| formula | theory | remark | gravimetric density [g/cc] |
|---|---|---|---|
| amorphous Si81Hf19 oxynitride with 22% N | ML-r2SCAN+rVV10 | a learned potential made the glass | 3.7 |
| a-Zr<sub>0.73</sub>N<sub>0.19</sub>Fe<sub>0.08</sub> | ML-r2SCAN | a learned potential made the glass | 6.6 |
| amorphous silicon tantalum zirconium calcium oxynitride (Si<sub>0.76</sub>Ta<sub>0.11</sub>Zr<sub>0.08</sub>Ca<sub>0.05</sub>O<sub>1.585</sub>N<sub>0.28</sub>) | ML-r2SCAN+rVV10 | a learned potential made the glass | 3.3 |
| a-Ta<sub>0.62</sub>Nb<sub>0.21</sub>O<sub>0.12</sub>Pd<sub>0.05</sub> | ML-r2SCAN | a learned potential made the glass | 13.7 |
| a-Hf<sub>0.64</sub>Ti<sub>0.25</sub>Sr<sub>0.11</sub>O<sub>1.89</sub> | ML-r2SCAN+rVV10 | a learned potential made the glass | 7.6 |
| a-Ta<sub>0.42</sub>Sb<sub>0.4</sub>Si<sub>0.18</sub> | ML-r2SCAN+rVV10 | a learned potential made the glass | 10.1 |
| amorphous Sn55Ni24Ga21 oxide | ML-r2SCAN+rVV10 | a learned potential made the glass | 6.2 |
| a-Zn<sub>0.37</sub>In<sub>0.33</sub>Ge<sub>0.23</sub>Sn<sub>0.07</sub>O<sub>1.47</sub> | ML-r2SCAN+rVV10 | a learned potential made the glass | 5.9 |